Within ML-r2SCAN, SrMgAsF [P4/nmm] is found to have a static k value of 13.1.

AgF2 [Immm] was studied in ML-r2SCAN, where its static k value equals 7.9.

Within ML-r2SCANh, ThGe3O8 [Immm] is found to have a static k value of 20.6.

CoF2 [P42/mnm] was studied in ML-r2SCAN0, where its static k value equals 5.67.

Ba2ScInS5 [Cmc2_1] was studied in ML-r2SCAN+rVV10, where its static k value equals 14.3.

Within ML-r2SCAN, La2O2Se [P31c] is found to have a static k value of 17.1.

Within ML-r2SCAN+U and HSE06, VWO5 [Cm] is found to have a static k value of 22.8.

NiTa2O6 [Pbcn] was studied in ML-PBEsol+U, where its static k value equals 25.6.

LiGaO2 [Pna2_1] was studied in ML-r2SCAN, where its static k value equals 6.7.

K6CaTe4 [P6_3mc] was studied in ML-r2SCAN+rVV10, where its static k value equals 6.41.

Within ML-r2SCAN, Na2Cd2Si2S7 [Ama2] is found to have a static k value of 9.4.

MgS2O3 [Pnma] was studied in ML-r2SCAN, where its static k value equals 6.27.

ZnAl3P3Se [Pmn2_1] was studied in ML-HSEsol, where its static k value equals 9.4.

Within ML-r2SCAN0, La3InO6 [R-3] is found to have a static k value of 14.1.

Within ML-r2SCAN, Ti3WN6 [Fdd2] is found to have a static k value of 77.

Within ML-r2SCAN+U+rVV10 and HSE06, MnSbTeO6 [P21212] is found to have a static k value of 11.7.

Within ML-r2SCAN, Sr3Sn2S7 [I4/mmm] is found to have a static k value of 30.8.

InGa2AlO6 [Pbca] was studied in ML-r2SCAN and HSE06, where its static k value equals 10.4.

Within ML-PBEsol, orthorhombic GdScO3 is found to have a static k value of 28.0.

CaGa3Se4 [P63mc] was studied in ML-r2SCAN and r2SCAN+rVV10, where its static k value equals 9.4.

NaOsO3 [P-4] was studied in ML-r2SCAN, where its static k value equals 37.0.

Within ML-r2SCAN, Sn3Si13 [P1] is found to have a static k value of 13.2.

NaMg2AlF8 [Cmmm] was studied in ML-r2SCAN, where its static k value equals 5.39.

Within ML-r2SCAN, Na2Si2O5 [Pbcn] is found to have a static k value of 5.03.